# ML estimates for materials that may not exist

ordered In₀.₅Ga₀.₅Te(100) surface in I-42d, No. 122 / ML-r²SCAN+rVV10 / E_surf 0.39 J m⁻²
B₂Sn(21-31) surface in P-62m, No. 189 / ML-r2SCAN meta-GGA / E_surf 0.73 J m⁻²
Hf3C2O in Immm, (011) surface / ML-r2SCAN meta-GGA / E_surf 2.21 J m⁻²
C₂H₆BF₄N₅(111) surface in P-1, No. 2 / ML-r²SCAN+rVV10 / E_surf 0.22 J m⁻²